Machine-learning estimates for possibly hypothetical materials (not simulated directly)

Calculations on CsOs2As2 [I4/mmm] with ML-r²SCAN yield a predicted energy gap of 0.00 eV.